ML-r2SCAN+rVV10 gives a-Se-Ge-Si (33 at.% Ge and 28 at.% Si, balance Se) (remark: a learned potential made the glass) a mass per unit volume of 4.08 g/cc.